At the ML-DFT-r2SCAN level, orthorhombic BaTiAu₂₉Ni₄Ge₂B₃₂ in Cmmm, no. 65 shows a cohesive energy of 4.8 eV/atom. According to ML-DFT-r2SCAN, monoclinic Al₃Sn₂₀Au in Cm, no. 8 has a cohesive energy of 3.2 eV/atom. At the ML-DFT-r2SCAN level, Ga2IrRu2Rh3 in P2/m shows a cohesive energy of 5.5 eV/atom. At the ML-DFT-r2SCAN level, tetragonal SnAs₂ in I4/mcm, no. 140 shows a cohesive energy of 2.9 eV/atom. According to ML-DFT-r2SCAN, orthorhombic Ba₅Th₁₄SiN₂₁ in Cmcm, no. 63 has a cohesive energy of 6.5 eV/atom. At the ML-DFT-r2SCAN level, orthorhombic GdCrN₃ in Pna2₁, no. 33 shows a cohesive energy of 5.4 eV/atom. According to ML-DFT-r2SCAN, Cu5Au2Zn4 in C2/m has a cohesive energy of 3.0 eV/atom. According to ML-r²SCAN+rVV10, orthorhombic La₆TeIrPd₂ in Fmmm, no. 69 has a cohesive energy of 5.3 eV/atom.